# Machine-learning estimates (not first-principles results)

formula & theory & interface energy [J/m²] \\
\hline
TiSi$_{2}$/GaN (0001) & ML-r2SCAN meta-GGA & 0.84 \\
CuGa$_{2}$/c-BN (001) & ML-r2SCAN meta-GGA & 4.31 \\
OsB$_{2}$/ZnS (001) & ML-r2SCAN meta-GGA & 1.93 \\
VPd$_{3}$/Ga$_{2}$AsP (110) & ML-r2SCAN meta-GGA & 0.22 \\
RuO$_{2}$/CdTe (110) & ML-r2SCAN meta-GGA & 0.05 \\
YGe/Cd$_{2}$SeTe (001) & ML-r2SCAN meta-GGA & -0.86 \\
ZrOs/SiGe (001) & ML-r2SCAN meta-GGA & 0.71 \\
Ti/CdSe (10-10) & ML-r2SCAN meta-GGA & -0.78 \\
Hf$_{2}$Si/CdTe (110) & ML-r2SCAN meta-GGA & 0.91 \\
Ag3Sn on GaP(110) & ML-r2SCAN meta-GGA & 0.82 \\
MoIr3 on 6H-SiC(000-1) & ML-r2SCAN meta-GGA & 0.89 \\
OsB$_{2}$/4H-SiC (0001) & ML-r2SCAN meta-GGA & 1.85 \\
TaCr$_{2}$/In$_{2}$AsP (001) & ML-r2SCAN meta-GGA & 0.62 \\
V$_{2}$Ga$_{5}$/ZnTe (001) & ML-r2SCAN meta-GGA & 1.08 \\
La/ZnO (0001) & ML-r2SCAN meta-GGA & -7.06 \\
PdSn$_{4}$/AlN (0001) & ML-r2SCAN meta-GGA & 1.74 \\
Nb/Cd$_{2}$SeTe (001) & ML-r2SCAN meta-GGA & 0.19 \\
ScGa/AlAs (110) & ML-r2SCAN meta-GGA & -0.26 \\
NiGa/4H-SiC (000-1) & ML-r2SCAN meta-GGA & 1.62 \\
NbAl$_{3}$/diamond (110) & ML-r2SCAN meta-GGA & 3.87 \\
ScIn$_{3}$/InGaP$_{2}$ (001) & ML-r2SCAN meta-GGA & 0.16 \\
Ti$_{3}$Au/4H-SiC (0001) & ML-r2SCAN meta-GGA & 1.25 \\
TiCu$_{2}$Al/GaN (0001) & ML-r2SCAN meta-GGA & 0.92 \\
La$_{3}$Se$_{4}$/AlP (110) & ML-r2SCAN meta-GGA & 0.91 \\
Au2Bi on N-terminated diamond(111) & ML-r2SCAN meta-GGA & 4.01 \\
Sc3In on ZnS(001) & ML-r2SCAN meta-GGA & -1.95 \\
Er on AlGaSb2(110) & ML-r2SCAN meta-GGA & -2.05 \\
LaPd$_{3}$/SiGe (001) & ML-r2SCAN meta-GGA & -0.17 \\
ZrMo2 on Si(110), with segregated O & ML-r2SCAN meta-GGA & -1.18 \\
Zr$_{2}$Rh/AlGaN$_{2}$ (0001) & ML-r2SCAN meta-GGA & -0.96 \\
PtCoO$_{2}$/ZnO (0001) & ML-r2SCAN meta-GGA & -0.22 \\
Mg/Ga$_{2}$AsSb (001) & ML-r2SCAN meta-GGA & -0.16 \\